BaAg₁₀Zn₂ in Fmmm, no. 69 by ML-r²SCAN => interband ε2 (3 eV) 3.48